Surrogate-model predictions

MgPd (110) (Pm3̄m)/Ta₂C (011̄1) (P3̄m1) interface | ML-estimated r2SCAN+rVV10 | W_sep 2.64 J m⁻²
P63/mmc Zr(0001) on Fm-3m VN(100) | ML-estimated r2SCAN+rVV10 | W_sep 3.59 J m⁻²
ZrGe (110) (Pnma)/MgO₂H₂ (0001) (P3̄m1) interface | ML-estimated r2SCAN+rVV10 (remark: this method failed a lab check: work of separation) | W_sep 0.79 J m⁻²
LaBi (100) (Fm3̄m)/Nb₂AlC (101̄0) (P6₃/mmc) interface | ML-estimated r2SCAN+rVV10 | W_sep 1.35 J m⁻²
SrTe (100) (Fm3̄m)/BeS (100) (F4̄3m) interface | ML-estimated r2SCAN+rVV10 | W_sep 1.1 J m⁻²
Fm-3m LiBr(100) on Pnma GeSe(100) | ML-estimated r2SCAN+rVV10 | W_sep 0.27 J m⁻²
RhTe (101̄0) (P6₃/mmc)/Zr₅Si₃ (101̄0) (P6₃/mcm) interface | ML-estimated r2SCAN+rVV10 | W_sep 2.75 J m⁻²
MoN (101̄0) (P6₃mc)/PtGe₂ (010) (Pnnm) interface | ML-estimated r2SCAN+rVV10 | W_sep 2.61 J m⁻²
Ta₂N (101̄0) (P3̄1m)/GdAlO₃ (100) (Pnma) interface | ML-estimated r2SCAN+rVV10 (remark: this method failed a lab check: work of separation) | W_sep 2.45 J m⁻²
P63mc CdS(0001)B on R-3m TlBiS2(0001) | ML-estimated r2SCAN+rVV10 | W_sep 0.62 J m⁻²
Zr-ended Zr₂SnC (0001) (211 MAX type) covered by Ce (001) | ML-estimated r2SCAN+rVV10 (remark: this method has passed no lab check, and failed one on pairs that react) | W_sep 2.62 J m⁻²
ZrSi (001) (Cmcm)/Mo₃Si (110) (Pm3̄n) interface | ML-estimated r2SCAN+rVV10 | W_sep 3.83 J m⁻²
Cu (111) (Fm3̄m)/Re (101̄0) (P6₃/mmc) interface | ML-estimated r2SCAN+rVV10 | W_sep 4.01 J m⁻²
MgSiAs₂ (110) (I4̄2d)/CaMg₂N₂ (101̄1) (P3̄m1) interface | ML-estimated r2SCAN+rVV10 | W_sep 0.89 J m⁻²
LaB₆ (111) (calcium hexaboride type) covered by Y (0001) | ML-estimated r2SCAN+rVV10 (remark: this method has passed no lab check, and failed one on pairs that react) | W_sep 2.31 J m⁻²
CeO₂ (110) (fluorite type) covered by Be (0001) | ML-estimated r2SCAN+rVV10 (remark: this method failed a lab check: a work of adhesion's change between two substrates) | W_sep 1.24 J m⁻²